# Machine-learning estimates for materials that may not exist (not first-principles results)

AgGa3As2Te2 (P-4m2), (001) surface / ML-r2SCAN+rVV10 / E_vac − E_VBM 4.8 eV
fcc Ni (110) on a cubic Ir (100) substrate / ML-r2SCAN+rVV10 (remark: this method failed a lab check) / work of interfacial separation 5.3 J/m^2
VNb₂Na₆O₄F₁₃ (P2₁2₁2₁) / ML-DFT-HSE06 / predicted band gap 5.2 eV
amorphous SiO₂/HfO₂ with a mixed-oxide dipole layer (75% In, 25% Tm) / ML-DFT-r2SCAN (remark: a learned potential made the glass; this method failed a lab check; the HfO2 is largely crystalline) / Vth change -0.16 V